{"formula": "C10H4N2S6", "sg": "P-1", "xc": "ML-r2SCAN", "vibrational free energy (100 K) [meV/atom]": 148.8}
{"formula": "Rh2Nb", "sg": "Fd-3m", "xc": "ML-r2SCAN", "vibrational free energy (100 K) [meV/atom]": 24.3}
{"formula": "Sr10V3O24P3F2", "sg": "P-6", "xc": "ML-r2SCAN", "vibrational free energy (100 K) [meV/atom]": 67.0}
{"formula": "GaSiAsSe", "sg": "P3m1", "xc": "ML-r2SCAN+rVV10", "vibrational free energy (100 K) [meV/atom]": 34.2}
{"formula": "Na3N2", "sg": "R-3m", "xc": "ML-r2SCAN+rVV10", "vibrational free energy (100 K) [meV/atom]": 49.2}
{"formula": "MgBa3Si2", "sg": "Ibam", "xc": "ML-r2SCAN", "vibrational free energy (100 K) [meV/atom]": 16.2}
{"formula": "Ag2Mg", "sg": "I4/mmm", "xc": "ML-r2SCAN", "vibrational free energy (100 K) [meV/atom]": 18.3}
{"formula": "ZrMgN2", "sg": "I-42d", "xc": "ML-r2SCAN", "vibrational free energy (100 K) [meV/atom]": 71.8}
{"formula": "InBiO3", "sg": "R3c", "xc": "ML-r2SCAN", "vibrational free energy (100 K) [meV/atom]": 48.3}
{"formula": "TiInSbO6", "sg": "P4_2nm", "xc": "ML-r2SCAN+U", "vibrational free energy (100 K) [meV/atom]": 69.8}
{"formula": "Pd4Ti5", "sg": "Cmce", "xc": "ML-r2SCAN", "vibrational free energy (100 K) [meV/atom]": 26.5}
{"formula": "ZrTi2N", "sg": "Cmmm", "xc": "ML-r2SCAN", "vibrational free energy (100 K) [meV/atom]": 54.5}
{"formula": "In2Sr5N4", "sg": "Cmce", "xc": "ML-r2SCAN", "vibrational free energy (100 K) [meV/atom]": 33.3}
{"formula": "Ni3ZnO4", "sg": "P6_3/mmc", "xc": "ML-r2SCAN+U", "vibrational free energy (100 K) [meV/atom]": 58.5}
{"formula": "Sc10Pt15Se12S12", "sg": "P3", "xc": "ML-r2SCAN", "vibrational free energy (100 K) [meV/atom]": 27.5}
{"formula": "MgZn(SeO3)2", "sg": "C2/c", "xc": "ML-r2SCAN+rVV10", "vibrational free energy (100 K) [meV/atom]": 65.9}
{"formula": "CoK6Se4", "sg": "P6_3mc", "xc": "ML-r2SCAN+rVV10", "vibrational free energy (100 K) [meV/atom]": 14.7}
{"formula": "NbBaF7", "sg": "Pa-3", "xc": "ML-r2SCAN", "vibrational free energy (100 K) [meV/atom]": 49.9}
{"formula": "Sn2GaMg3", "sg": "C2/c", "xc": "ML-r2SCAN", "vibrational free energy (100 K) [meV/atom]": 18.7}
{"formula": "HfGeSe4", "sg": "P2_1/c", "xc": "ML-r2SCAN+rVV10", "vibrational free energy (100 K) [meV/atom]": 21.7}
{"formula": "SnCu4Sr", "sg": "F-43m", "xc": "ML-r2SCAN", "vibrational free energy (100 K) [meV/atom]": 17.6}
{"formula": "Mn2Zn4Ge2Bi3SbO16", "sg": "P-1", "xc": "ML-r2SCAN+U", "vibrational free energy (100 K) [meV/atom]": 56.9}
{"formula": "NaRb2I3", "sg": "Pnma", "xc": "ML-r2SCAN+rVV10", "vibrational free energy (100 K) [meV/atom]": 0.0}
{"formula": "Tc2Ga3Nb4O21", "sg": "C2/c", "xc": "ML-r2SCAN", "vibrational free energy (100 K) [meV/atom]": 69.8}
{"formula": "BaNaP", "sg": "P-62m", "xc": "ML-r2SCAN+rVV10", "vibrational free energy (100 K) [meV/atom]": 20.5}
{"formula": "Ir2MnSr6O12", "sg": "C2/m", "xc": "ML-r2SCAN+U", "vibrational free energy (100 K) [meV/atom]": 50.1}
{"formula": "Cu13Hf", "sg": "Fm-3c", "xc": "ML-r2SCAN", "vibrational free energy (100 K) [meV/atom]": 26.9}
{"formula": "TaLaNaKO5", "sg": "P4/nmm", "xc": "ML-r2SCAN", "vibrational free energy (100 K) [meV/atom]": 52.9}
{"formula": "AuSrSbTe3", "sg": "P2_1/m", "xc": "ML-r2SCAN+rVV10", "vibrational free energy (100 K) [meV/atom]": 5.1}
{"formula": "Sn2Se3O12", "sg": "P6_3/mmc", "xc": "ML-r2SCAN+rVV10", "vibrational free energy (100 K) [meV/atom]": 70.0}
{"formula": "In6V5NbMg10O25", "sg": "Pm", "xc": "ML-r2SCAN+U", "vibrational free energy (100 K) [meV/atom]": 62.8}